Machine-learning estimates, not calculations

When Sc on Hf's site next to Si on Hf's site in monoclinic HfO2 [P21/c] is calculated with estimated HSE06, the binding energy E_b for neutral pair from neutral constituents (isolated defects minus complex) is 0.68 eV.